Compound	Space group	Theory	Remark	Result
monoclinic WNaF4	P2_1/c	ML-r²SCAN shifted to the HSE06 gap	-	birefringence Δn at long wavelengths 0.019
monoclinic HfNiCuO4	Pc	ML-r²SCAN+U	-	energy gain of the FM state over the most stable alternative spin configuration -51 meV per magnetic atom
monoclinic Th2Y2C3	C2/m	ML-r2SCAN meta-GGA	-	average sound speed v_avg 3.1 km s⁻¹
triclinic sodium lanthanum tungstate	P-1	ML-r²SCAN + SOC	-	SOC-induced conduction-band spin splitting 0 meV
Ca6Y3Zn19In6Sn	P4mm	ML-r2SCAN meta-GGA	-	smallest principal value of unscreened ħω_p 2.4 eV
Sr8V3Cu	R-3m	ML-r²SCAN+rVV10	-	imaginary part of the interband dielectric function at 5 eV 2.1
monoclinic ThCa3O5	Cc	ML-r2SCAN meta-GGA	-	cohesion energy 6.4 eV/atom
orthorhombic Au3Mn4CaSr5	Pmma	ML-r2SCAN meta-GGA	-	bare intraband plasma frequency ħω_p 1.9 eV
tetragonal GaMgSbS4	I-4	ML-r2SCAN meta-GGA	-	density-of-states mass of conduction electrons 1.8 m0
orthorhombic Ni3Ca2O5	Cmmm	ML-r2SCAN meta-GGA	-	lattice vibrational free energy at 600 K -54 meV per atom
triclinic Fe3TiIn2P6O24	P1	ML-r²SCAN+U	-	density-of-states mass of conduction electrons 9 m0
tetragonal PtHfAg	P4/nmm	ML-r2SCAN meta-GGA	probably metallic, and in good metals electrons carry most of the heat	minimum lattice contribution to the thermal conductivity 0.66 W/(m·K)